Estimates for ideal, clean interfaces

[surrogate r2SCAN+rVV10] face-centered cubic Al(100) on top of hexagonal PdTe(101̄1): work of separation per unit area = 1.98 J/m2
[surrogate r2SCAN+rVV10] Fm-3m Ac(100) on Fm-3m NbN(100): work of separation per unit area = 1.72 J/m2
[surrogate r2SCAN+rVV10] rhombohedral GeTe(112̄0) on top of orthorhombic PdSe₂(001): work of separation per unit area = 0.4 J/m2
[surrogate r2SCAN+rVV10] orthorhombic CuTe(001) on top of tetragonal SnO₂(110) (remark: this method failed a lab check: work of separation): work of separation per unit area = 0.38 J/m2
[surrogate r2SCAN+rVV10] P6222 NbGe2(10-10) on P21/m Ta2Se3(10-1): work of separation per unit area = 1.33 J/m2
[surrogate r2SCAN+rVV10] monoclinic Cu₆Sn₅(001) on top of orthorhombic AlGaN₂(110) [wurtzite (10-10)] (remark: this method failed a lab check: work of separation): work of separation per unit area = 1.52 J/m2
[surrogate r2SCAN+rVV10] tetragonal In₂S₃(001) on top of cubic ZnS(100): work of separation per unit area = 0.92 J/m2
[surrogate r2SCAN+rVV10] P63/mmc VP(10-10) on R-3m Ti5Al2C3(0001): work of separation per unit area = 3.78 J/m2
[surrogate r2SCAN+rVV10] Pm-3m LaZn(111) on C2/m Ta2Te3(20-1): work of separation per unit area = 1.33 J/m2
[surrogate r2SCAN+rVV10] orthorhombic TlF(001) on top of rhombohedral NaRhO₂(0001): work of separation per unit area = 0.78 J/m2
[surrogate r2SCAN+rVV10] orthorhombic VB(010) on top of cubic CaTe(100) (remark: this method failed a lab check: work of separation): work of separation per unit area = 1.4 J/m2
[surrogate r2SCAN+rVV10] hexagonal close-packed Os(101̄1) on top of hexagonal LaCu₂(0001): work of separation per unit area = 4.18 J/m2
[surrogate r2SCAN+rVV10] Ce(001) coating on CoSi(001) (remark: this method has passed no lab check, and failed one on pairs that react): interface separation energy = 3.48 J/m2
[surrogate r2SCAN+rVV10] body-centered cubic W(100) on top of CrB-type TaB(010): work of separation per unit area = 8.58 J/m2
[surrogate r2SCAN+rVV10] hexagonal Ta₂GaC(0001) on top of hexagonal MoP(0001): work of separation per unit area = 6.35 J/m2
[surrogate r2SCAN+rVV10] NaCl-type GdSb(100) on top of γ-Ni(111): work of separation per unit area = 2.59 J/m2
[surrogate r2SCAN+rVV10] Zn(0001) coating on MoB₂(101̄4) (remark: this method has passed no lab check, and failed one on pairs that react): interface separation energy = 2.05 J/m2
[surrogate r2SCAN+rVV10] I4/mcm CuAl2(110) on C2/m As2Te3(001) (remark: this method failed a lab check: work of separation): work of separation per unit area = 0.92 J/m2
[surrogate r2SCAN+rVV10] hexagonal SrAgP(0001) on top of hexagonal WS₂(0001): work of separation per unit area = 0.93 J/m2
[surrogate r2SCAN+rVV10] hexagonal Hf₃Al₃C₅(0001) on top of rhombohedral AgScO₂(0001) (remark: this method failed a lab check: work of separation): work of separation per unit area = 2.53 J/m2
[surrogate r2SCAN+rVV10] orthorhombic SrCaSi(100) on top of tetragonal Zr₃GeO₈(103): work of separation per unit area = 2.23 J/m2
[surrogate r2SCAN+rVV10] rhombohedral CdCN₂(011̄2) on top of orthorhombic YAlO₃(001): work of separation per unit area = 1.54 J/m2
[surrogate r2SCAN+rVV10] cubic ScAl₃(110) on top of 3C-Ag(100): work of separation per unit area = 2.28 J/m2
[surrogate r2SCAN+rVV10] Pm-3m SrTiO3(110) on P21/m HfSe3(001): work of separation per unit area = 0.34 J/m2